Output of a DFT surrogate for possibly hypothetical materials

[ML-r²SCAN+rVV10] amorphous Ag₂₀Ga₁₈Ge₃₅Se₂₇ (at.%) (remark: a learned potential made the glass): ΔE_form = -0.03 eV atom⁻¹
[ML-r²SCAN+rVV10] amorphous TiO₂–ZrO₂–MgO (37 mol% TiO₂, 35 mol% ZrO₂, 28 mol% MgO) (remark: a learned potential made the glass): ΔE_form = -3.38 eV atom⁻¹